These calculated values have been blurred a little, so none is exact.

Using approximate hybrid DFT (HSE06), we find that the transition level below conduction band (0/-2) for the C_N–Si_N center in β-Si3N4 (P6_3/m, No. 176) is 1.6 eV.
We consider C on O's site next to Y on Zr's site in HfZrO4 (Pc, an ordered alloy), for which the approximate hybrid DFT (HSE06) transition level below conduction band (-2/-3) is 1.8 eV.
The approximate hybrid DFT (HSE06) result for the transition level below conduction band (0/-1) of the Sc_Hf–W_Hf center in monoclinic HfO2 (P2_1/c, No. 14) is about 2.50 eV.
In the case of the C_O–Fe_Ga center in β-Ga2O3 (C2/m, No. 12), the transition level below conduction band (+1/0) from approximate hybrid DFT (HSE06) is 1.7 eV.
Modelling F on O's site next to N on O's site in bixbyite In2O3 (Ia-3) with approximate hybrid DFT (HSE06), one finds that the transition level below conduction band (+2/+1) is 0.8 eV.
Within approximate hybrid DFT (HSE06), the transition level below conduction band (+1/0) for the Be_Ga–In_Ga center in β-Ga2O3 comes to 4.1 eV.
Q: What is the approximate hybrid DFT (HSE06) transition level below conduction band (+3/+1) for the C_i–F_i center in 4H-SiC (remark: the host may rearrange around C_i–F_i(+3); the host may rearrange around C_i–F_i(+1))? A: 1.7 eV.
For Te on As's site next to a vacancy of Al in zinc-blende AlAs (F-43m), the approximate hybrid DFT (HSE06) transition level below conduction band (0/-1) is about 1.59 eV.
